Machine-learning estimates, not calculations

Crystal; Space group; System; Method; Result
anatase TiO2; I41/amd; diffusion of interstitial Fe, +4 charge state; ML-DFT (r2SCAN); migration barrier 0.93 eV
α-Al2O3; R-3c; nearest-neighbor In_Al–Zn_Al pair; ML-predicted hybrid DFT (HSE06); pair binding energy (neutral pair from neutral constituents, > 0 is attractive) 0.1 eV
monoclinic HfO2; P21/c; Fe on Hf's site next to Sr on Hf's site; ML-estimated hybrid DFT (HSE06); pair binding energy (Fe_Hf⁰ + Sr_Hf²⁻ ⇌ (Fe_Hf–Sr_Hf)²⁻, > 0 is attractive) 0.68 eV
alpha-quartz SiO2; P3221; Si on O's site next to interstitial Cu; surrogate hybrid DFT (HSE06); pair binding energy (Si_O²⁺ + Cu_i²⁺ ⇌ (Si_O–Cu_i)⁴⁺, > 0 is attractive) -1.51 eV
hexagonal La2O3; P-3m1; B on La's site next to Ba on La's site; ML-predicted hybrid DFT (HSE06); pair binding energy (B_La¹⁺ + Ba_La⁰ ⇌ (B_La–Ba_La)¹⁺, > 0 is attractive) 0.89 eV
cubic diamond (C); -; nearest-neighbor Sb_C–Mn_i pair; estimated hybrid DFT (HSE06); pair binding energy (Sb_C¹⁺ + Mn_i⁰ ⇌ (Sb_C–Mn_i)¹⁺, > 0 is attractive) 0.71 eV
wurtzite GaN; -; complex formed by Hf on the Ga site and interstitial vanadium; surrogate hybrid DFT (HSE06); pair binding energy (neutral pair from neutral constituents, > 0 is attractive) 0.59 eV
InGaZnO4; P2/m; nearest-neighbor Mn_Zn–Se_O pair, ordered alloy; estimated hybrid DFT (HSE06); pair binding energy (neutral pair from neutral constituents, > 0 is attractive) 0.1 eV